non-crystalline Ta₀.₄₆Hf₀.₂₇Zr₀.₂₇Ox
functional: ML-r2SCAN with HSE06's shift
remark: a learned potential made the glass; this method failed a lab check
predicted band gap energy by the Tauc method: 4.8 eV

Sr₂BaB₁₂Sb₆F₃ (P6₃/mmc, #194)
functional: ML-DFT-r2SCAN
electron-phonon resistivity at 300 K: 37 uOhm cm

C₁₁F₁₄BrKN₄O₂Pt (C2/m, #12)
functional: ML-r2SCAN+rVV10
effective hole mass: 9 m_0

crystalline HfNbC₂ on an a-Al₂O₃ substrate, with 7 O/nm² at the interface
functional: ML-DFT-r2SCAN
remark: a learned potential made the glass
unrelaxed W_ad: 1.9 J m-2